ML-DFT-r2SCAN predicts that ordered Ti2Si0.5Sn0.5 (space group C2/m, #12) has a permittivity at 633 nm (ε1) of 2.
ML-DFT-r2SCAN gives Al2CrFe20 (space group C2/m, #12) a magnetisation of 2.07 T.
ML-DFT-r2SCAN gives Sr3Bi2P5Au5 (space group P3, #143) an interband ε2 (1 eV) of 12.
ML-DFT-HSE06 predicts that Na2LiTlCl6 (space group R3) has an estimated band gap with spin-orbit coupling of 3.5 eV.